Estimated by a model fitted to DFT

{"compound": "tetragonal Ti4O5 (001) with an orthorhombic NbB (010) overlayer", "method": "ML-estimated r2SCAN+rVV10", "work of separation W_sep [J/m²]": 3.1}
{"compound": "tetragonal Nb5Si3 (101) with a MAX-phase Zr2InN (0001) overlayer", "method": "ML-estimated r2SCAN+rVV10", "work of separation W_sep [J/m²]": 3.86}
{"compound": "R-3m CaCN2(01-12) on Pna21 LiB3O5(100)", "method": "ML-estimated r2SCAN+rVV10", "work of separation W_sep [J/m²]": 1.07}
{"compound": "La (001) bonded to Nb2C (01−12) (anti-CdI2 structure)", "method": "ML-estimated r2SCAN+rVV10", "remark": "this method has passed no lab check, and failed one on pairs that react", "work of separation W_sep [J/m²]": 2.73}
{"compound": "hexagonal ScB2 (10-11) with a MgCu2-type YNi2 (111) overlayer", "method": "ML-estimated r2SCAN+rVV10", "work of separation W_sep [J/m²]": 3.22}
{"compound": "cubic TiN (100) with a tetragonal Ta3B2 (110) overlayer", "method": "ML-estimated r2SCAN+rVV10", "work of separation W_sep [J/m²]": 2.65}
{"compound": "WC-type ZrTe (11-20) with a hexagonal Co (10-11) overlayer", "method": "ML-estimated r2SCAN+rVV10", "work of separation W_sep [J/m²]": 2.52}
{"compound": "trigonal Ni2In3 (0001) with a cubic Ca (100) overlayer", "method": "ML-estimated r2SCAN+rVV10", "work of separation W_sep [J/m²]": 2.06}
{"compound": "rhombohedral MgAl2Se4 (0001) with an orthorhombic CoB (001) overlayer", "method": "ML-estimated r2SCAN+rVV10", "remark": "this method failed a lab check: work of separation", "work of separation W_sep [J/m²]": 0.53}
{"compound": "MgCu2-type YPt2 (110) with a hexagonal Ta4AlC3 (0001) overlayer", "method": "ML-estimated r2SCAN+rVV10", "work of separation W_sep [J/m²]": 4.27}
{"compound": "Im-3m Na(111) on Cm InGa3N4(010) [wurtzite (11-20)]", "method": "ML-estimated r2SCAN+rVV10", "remark": "this method failed a lab check: work of separation", "work of separation W_sep [J/m²]": 1.28}
{"compound": "cubic GaSb (100) with a tetragonal TiAlN2 (001) [rock salt (100)] overlayer", "method": "ML-estimated r2SCAN+rVV10", "remark": "this method failed a lab check: work of separation", "work of separation W_sep [J/m²]": 1.28}
{"compound": "tetragonal SrHCl (001) with a rhombohedral Ba2NF (10-14) overlayer", "method": "ML-estimated r2SCAN+rVV10", "work of separation W_sep [J/m²]": 0.39}
{"compound": "rock-salt NbN (100) with a tetragonal CoGa3 (001) overlayer", "method": "ML-estimated r2SCAN+rVV10", "work of separation W_sep [J/m²]": 2.16}
{"compound": "orthorhombic Ca2SnO4 (010) with a tetragonal Nb3Si2 (100) overlayer", "method": "ML-estimated r2SCAN+rVV10", "remark": "this method failed a lab check: work of separation", "work of separation W_sep [J/m²]": 2.73}
{"compound": "Pm-3m YAg(100) on Pnma PdGe(011)", "method": "ML-estimated r2SCAN+rVV10", "work of separation W_sep [J/m²]": 3.1}
{"compound": "Pbcn Mo2C(010) on P63/mmc TiSe(10-10)", "method": "ML-estimated r2SCAN+rVV10", "work of separation W_sep [J/m²]": 2.47}
{"compound": "tetragonal BaTiO3 (100) with a pyrite-type PdAs2 (110) overlayer", "method": "ML-estimated r2SCAN+rVV10", "remark": "this method failed a lab check: work of separation", "work of separation W_sep [J/m²]": 0.67}
{"compound": "face-centered cubic Pd (111) with a trigonal Ag2F (01-11) overlayer", "method": "ML-estimated r2SCAN+rVV10", "work of separation W_sep [J/m²]": 2.13}
{"compound": "tetragonal Ta5Si3 (211) with a hexagonal Ti (10-10) overlayer", "method": "ML-estimated r2SCAN+rVV10", "work of separation W_sep [J/m²]": 4.51}
{"compound": "orthorhombic MoO3 (100) with a rhombohedral NaLuS2 (0001) overlayer", "method": "ML-estimated r2SCAN+rVV10", "work of separation W_sep [J/m²]": 0.64}
{"compound": "I-42m V3S(100) on Fm-3m InTe(110)", "method": "ML-estimated r2SCAN+rVV10", "work of separation W_sep [J/m²]": 2.1}
{"compound": "P21/m TiS3(101) on Immm K2PtS2(001)", "method": "ML-estimated r2SCAN+rVV10", "work of separation W_sep [J/m²]": 0.41}
{"compound": "R-3m Bi(01-12) on P63/mmc CuAlO2(11-20)", "method": "ML-estimated r2SCAN+rVV10", "remark": "this method failed a lab check: work of separation", "work of separation W_sep [J/m²]": 0.45}